ML-r²SCAN gives HfSn4Ir5 (P4/mmm) an ε_2 at 2 eV excluding the intraband (Drude) term of 17.

ML-r²SCAN gives V5Nb5Mo2 (C2/m) an ε_2 at 2 eV excluding the intraband (Drude) term of 25.